Q: What does ML-r²SCAN give for amorphous SiO2/HfO2 with an oxide layer of 50% Ba and 50% U (remark: a learned potential made the glass; this method failed a lab check; the HfO2 is largely crystalline)?
A: The ΔV_th is -0.60 V.

Task: estimate the ML-r²SCAN result for a-SiO2/(Ca,B)O_x/a-HfO2 (Ca:B = 75:25 in the interlayer) (remark: a learned potential made the glass; this method failed a lab check; the HfO2 is largely crystalline).
Answer: ΔV_th -0.72 V

Q: What does ML-r²SCAN give for a-SiO2/(In,Th)O_x/a-HfO2 (In:Th = 50:50 in the interlayer) (remark: a learned potential made the glass; this method failed a lab check; the HfO2 is largely crystalline)?
A: The ΔV_th is -0.21 V.

Q: What does ML-r²SCAN give for a-SiO2/(U,Ca)O_x/a-HfO2 (U:Ca = 75:25 in the interlayer) (remark: a learned potential made the glass; this method failed a lab check; the HfO2 is largely crystalline)?
A: The ΔV_th is -0.29 V.

Task: estimate the ML-r²SCAN result for amorphous SiO2/HfO2 with an oxide layer of 50% Ge and 50% Yb (remark: a learned potential made the glass; this method failed a lab check; the HfO2 is largely crystalline).
Answer: ΔV_th -0.12 V

Q: What does ML-r²SCAN give for amorphous SiO2/HfO2 with an oxide layer of Ho, at 10.9×10¹⁴ cations/cm² (remark: a learned potential made the glass; this method failed a lab check; the HfO2 is largely crystalline)?
A: The ΔV_th is -0.34 V.

Q: What does ML-r²SCAN give for a-SiO2/(Cs,Ti)O_x/a-HfO2 (Cs:Ti = 50:50 in the interlayer) (remark: a learned potential made the glass; this method failed a lab check; the HfO2 is largely crystalline)?
A: The ΔV_th is -1.13 V.

Q: What does ML-r²SCAN give for amorphous SiO2/HfO2 with an oxide layer of 75% Ga and 25% Zr (remark: a learned potential made the glass; this method failed a lab check; the HfO2 is largely crystalline)?
A: The ΔV_th is 0.08 V.

Q: What does ML-r²SCAN give for a-SiO2/(Gd,Lu)O_x/a-HfO2 (Gd:Lu = 75:25 in the interlayer) (remark: a learned potential made the glass; this method failed a lab check; the HfO2 is largely crystalline)?
A: The ΔV_th is -0.39 V.

Task: estimate the ML-r²SCAN result for a-SiO2/(Yb,Mo)O_x/a-HfO2 (Yb:Mo = 75:25 in the interlayer) (remark: a learned potential made the glass; this method failed a lab check; the HfO2 is largely crystalline).
Answer: ΔV_th -0.15 V

Task: estimate the ML-r²SCAN result for a-SiO2/(Dy,Pm)O_x/a-HfO2 (Dy:Pm = 75:25 in the interlayer) (remark: a learned potential made the glass; this method failed a lab check; the HfO2 is largely crystalline).
Answer: ΔV_th -0.43 V

Q: What does ML-r²SCAN give for amorphous SiO2/HfO2 with an oxide layer of 50% Ce and 50% Te (remark: a learned potential made the glass; this method failed a lab check; the HfO2 is largely crystalline)?
A: The ΔV_th is -0.63 V.

Task: estimate the ML-r²SCAN result for VO_x-inserted amorphous SiO2/HfO2 at a cation dose of 3.6×10¹⁴ cm⁻² (remark: a learned potential made the glass; this method failed a lab check; the HfO2 is largely crystalline).
Answer: ΔV_th -0.23 V

Q: What does ML-r²SCAN give for a-SiO2/(W,Dy)O_x/a-HfO2 (W:Dy = 50:50 in the interlayer) (remark: a learned potential made the glass; this method failed a lab check; the HfO2 is largely crystalline)?
A: The ΔV_th is -0.21 V.

Task: estimate the ML-r²SCAN result for a-SiO2/(Ca,Dy)O_x/a-HfO2 (Ca:Dy = 75:25 in the interlayer) (remark: a learned potential made the glass; this method failed a lab check; the HfO2 is largely crystalline).
Answer: ΔV_th -0.77 V

Task: estimate the ML-r²SCAN result for a-SiO2/(B,Be)O_x/a-HfO2 (B:Be = 75:25 in the interlayer) (remark: a learned potential made the glass; this method failed a lab check; the HfO2 is largely crystalline).
Answer: ΔV_th -0.05 V